# Values estimated by a neural network for materials that may not exist

| Crystal | Space group | System | Method | Remark | Transition level above valence band (0/-1) [eV] |
|---|---|---|---|---|---|
| rubidium thorium molybdenum oxide (Rb4ThMo4O16) | C2/c | Ta at the Th position (Ta_Th) | ML-r2SCAN with HSE06 band edges | further charges may be stable | 4.8 |
| As3Ge2PZn2 | C2 | Al at the Ge position (Al_Ge) | ML-HSE | further charges may be stable | 0.0 |
| Ge2N2O2Sr | Pbcn | Ge vacancy (V_Ge) | ML-r2SCAN with HSE06 band edges | further charges may be stable | 2.7 |
| cadmium germanium phosphide (CdGeP2) | I-42d | Li at the Cd position (Li_Cd) | ML-DD-RSH-CAM | further charges may be stable | 0.0 |
| lanthanum copper telluride (LaCuTe2) | C2/m | vanadium at the Cu position | ML-r2SCAN with HSE06 band edges | further charges may be stable | 1.1 |
| indium aluminum nitride (InAlN2) | Pmc2_1 | Si at the N position (Si_N) | ML-HSE | further charges may be stable | 2.0 |
| pyrite-type platinum diarsenide | - | Ge at the As position (Ge_As) | ML-r2SCAN with HSE06 band edges | further charges may be stable | 0.0 |
| As4BeCdGe2 | I-4 | Zn at the Ge position (Zn_Ge) | ML-r2SCAN with HSE06 band edges | further charges may be stable | 0.0 |
| BaSnSiSe4 | Imma | As on Se's site | ML-r2SCAN+rVV10 with HSE06 band edges | further charges may be stable | 0.5 |
| AlV3O9 | C2/c | Bi-for-Al substitution | ML-DD-RSH-CAM | further charges may be stable | 4.5 |
| Cu2MnS2Se2Si | Fmm2 | Mo at the Mn position (Mo_Mn) | ML-HSE | further charges may be stable | 1.8 |
| C15H22O | P2_1 | O vacancy (V_O) | ML-r2SCAN+rVV10 with HSE06 band edges | further charges may be stable | 4.6 |